Estimated by a model fitted to DFT

Compound; Space group; System; Functional; Result
beta-SiC; -; nearest-neighbor Nb_C–Au_Si pair; ML-predicted HSE; binding energy for neutral defects (isolated defects minus complex) 3.76 eV
monoclinic HfO2; P21/c; As on O's site next to Fe on Hf's site; estimated HSE; binding energy for (As_O-Fe_Hf)⁺⁴ formed from As_O⁺⁵ + Fe_Hf⁻¹ (isolated defects minus complex) 2.46 eV
sapphire (Al₂O₃); -; nearest-neighbor Se_O–Hf_Al pair; ML-HSE; binding energy for (Hf_Al-Se_O)⁻¹ formed from Hf_Al⁻¹ + Se_O⁰ (isolated defects minus complex) 0.88 eV
rutile GeO₂; -; nearest-neighbor Hᵢ–Zr_Ge pair; ML-estimated HSE; binding energy for (Zr_Ge-Hᵢ)⁺¹ formed from Zr_Ge⁰ + Hᵢ⁺¹ (isolated defects minus complex) 0.14 eV